Machine-learning estimates for possibly hypothetical materials (not simulated directly).

ML-DFT-r2SCAN predicts that amorphous Cr53Hf47 oxide (remark: a learned potential made the glass) has a static dielectric constant of 14.6.
ML-DFT-r2SCAN predicts that a-Hf–Bi–Si (32 at.% Hf, 27 at.% Bi and 41 at.% Si, density 2.101 g/cm³) (remark: a learned potential made the glass) has a static dielectric constant of 18.9.
ML-DFT-r2SCAN predicts that amorphous Sn–Ge–Sb alloy (71 at.% Sn, 24 at.% Ge and 5 at.% Sb) (remark: a learned potential made the glass) has a static dielectric constant of 27.1.
ML-DFT-r2SCAN gives amorphous Ir69H31 at 2.196 g/cm³ (remark: a learned potential made the glass) a static dielectric constant of 15.6.